| compound | method | remark | formation energy [eV/atom] |
|---|---|---|---|
| amorphous 43.8Al2O3-54SiO2-2.2La2O3 (mol%) | ML-DFT-r2SCAN | a learned potential made the glass | -3.06 |